Rough figures, taken from calculations and perturbed at random.

[approximate r²SCAN (VASP, relaxed, k points: 4)] The shift of the electron barrier for Se substituting for Si in plane 1 (site 1, 4 Si neighbors) at the a-Ti0.50Si0.50/Si interface, sample 19 is 0.02 eV.
Here the migration barrier (within the (0 0 1) plane) for interstitial potassium diffusion in molybdenum disulfide (MoS2) (P6_3/mmc, bulk 2H, q = +1) (remark: r2SCAN's barrier changed by -0.35 eV from the smaller supercell to the larger, so it may not be converged in the cell's size) is given by approximate r2SCAN as about 1.63 eV.
Note that the approximate r2SCAN segregation energy per defect for the Σ13(134) boundary of Cu with O occupying interstitial position 1 is about -0.78 eV.
Going by approximate r2SCAN, the shift of the band offsets (In0.5Ga0.5P less GaAs) for Bi incorporated on As or P sites at the In0.5Ga0.5P/GaAs(001) heterojunction interface (1.56×10¹⁴ atoms/cm²) should be about 0.01 eV.
Evaluating the binding energy (positive if they attract) (between neutral defects) for lithium at the gallium position paired with silicon at the gallium position in monoclinic gallium oxide with approximate HSE06 gives about 3.4 eV.
For P substituting for Ge or Si at the interface of Ge grown on Si0.25Ge0.75(001) (1.59×10¹⁴ atoms/cm²) (remark: the alloy is an ordered stand-in), the segregation energy (from the interior of Ge) expected from approximate HSE06 is -0.06 eV.
For a Lu3Cd gate electrode on amorphous ZrO2 (remark: a learned potential made the glass), approximate r2SCAN gives the unrelaxed work of separation as about 4.61 J/m².
Within the approximate HSE06 approximation, the binding energy (positive if they attract) (between neutral defects) for aluminum at the boron position paired with carbon at the nitrogen position in h-boron nitride (P6_3/mmc) takes the value about -0.01 eV.
For the segregation energy (from the interior of Ge) for N_Ge or N_Si at the Ge/Si(001) interface (1.69×10¹⁴ atoms/cm²) (remark: another sort of site lies lower), the approximate r2SCAN value is about -0.53 eV.
Checked the approximate r²SCAN+rVV10 with HSE06 band edges conduction offset (film less substrate) for the rhombohedral NdAlO3(11-20)/cubic TiNiSn(110) heterojunction (remark: 4f levels left out) and got about 1.4 eV.
Within approximate HSE06, the binding energy (positive if they attract) (between neutral defects) for F on O's site next to Ge on Ga's site in beta-Ga2O3 (C2/m) comes to about 0.1 eV.
The hole barrier from the lower sheet into the upper obtained with approximate r²SCAN+rVV10 with HSE06 band edges for monolayer WSTe stacked on monolayer MoTeSe (remark: this method failed a lab check: barrier for holes) is -0.98 eV.
Result for Se in Ti at 900 K, approximate r2SCAN level, segregation energy at the deepest site: -0.81 eV.
In the approximate r²SCAN+rVV10 with HSE06 band edges description of Bi2Te3 on MoS2 (remark: this method failed a lab check: barrier for holes), the hole barrier from the lower sheet into the upper is 0.1 eV.
The approximate r2SCAN vacancy formation energy for W migration by the vacancy mechanism in Al (Fm-3m, fcc, on Al's site, paired with a vacancy of Al) is 1.00 eV.
For Ni alloyed with Au (T = 400 K), the segregation energy at the deepest site at the approximate r2SCAN level of theory is -0.9 eV.
